These calculated values have been blurred a little, so none is exact.

Density functional theory with approximate DFT (r2SCAN) puts the E_rel (Ge site, Si0.75Ge0.25 interior, main interface site = 0) for Pb in place of Ge or Si at the interface of Si0.75Ge0.25 on Si(110) (1.19×10¹⁴ per cm²) (remark: the alloy is an ordered stand-in) at 0.0 eV.
Density functional theory with approximate r²SCAN (Ansatz, unrelaxed) puts the electron Schottky barrier shift ΔφBn for B_Si at the a-Ti0.33Si0.67/Si contact (plane 3, site 1, 4 Si neighbours, sample 2) at 0.4 eV.
The approximate r²SCAN+rVV10 with HSE06 band edges valence band offset of WSeTe with respect to PbI2 for 1L-PbI2/1L-WSeTe (remark: this method failed a lab check: barrier for holes) is about 1.8 eV.
Turning to the Mn-on-Al or Mn-on-Ga substitutional defect at the interface of AlAs on (001) GaAs (1.56×10¹⁴ atoms/cm²), the approximate hybrid DFT (HSE06) E_rel (Ga site, GaAs interior, main interface site = 0) amounts to -0.1 eV.
The approximate r²SCAN (VASP, on a learned potential's structure, cutoff ev: 450, mesh ang: 32, semicore: True) value of the E_seg per defect for a (10-12) grain boundary in ruthenium with phosphorus occupying interstitial position 2 is -1.3 eV.
The E_rel (Ga site, GaN interior, main interface site = 0) for Ge in place of Al or Ga at the interface of Al0.25Ga0.75N on GaN(0001) (2.85×10¹⁴ per cm²), according to approximate DFT (r2SCAN), is -0.08 eV.
Density functional theory with approximate hybrid DFT (HSE06) puts the binding energy Eb for neutral defects (positive means attraction) for a complex of substitutional Li on the Mg site and an O monovacancy (Li_Mg–V_O) in rock salt MgO at 4.18 eV.
Approximate hybrid DFT (HSE06) ΔE_seg (GaN bulk → interface) for substitutional S on the N site at the AlN/GaN(0001) interface (2.85×10¹⁴ atoms/cm²): 0.09 eV.
The predicted Qd for vacancy-assisted diffusion of substitutional Sn on Ta sites in bcc Ta, using approximate DFT (r2SCAN), is 3.78 eV.
Our approximate hybrid DFT (HSE06) estimate of the binding energy Eb for neutral defects (positive means attraction) for a complex of substitutional N on the C site and substitutional Ti on the Si site (N_C–Ti_Si) in 4H-SiC (P63mc, no. 186) is about 1.06 eV.
Approximate hybrid DFT (HSE06) puts the binding energy Eb for Si_Al^{•} + Zn_Al^{×} → (Si_Al–Zn_Al)^{•} (positive means attraction) for a complex of substitutional Si on the Al site and substitutional Zn on the Al site (Si_Al–Zn_Al) in wurtzite AlN (P63mc, no. 186) at -0.28 eV.
For MoSeS on PtSe2, approximate r²SCAN+rVV10 with HSE06 band edges gives the conduction band offset of MoSeS with respect to PtSe2 as 0.34 eV.
In approximate hybrid DFT (HSE06), the binding energy Eb for Ca_Al^{×} + Ga_Al^{×} → (Ca_Al–Ga_Al)^{×} (positive means attraction) associated with Ca on Al's site next to Ga on Al's site in alpha-Al2O3 (R-3c) is -0.01 eV.
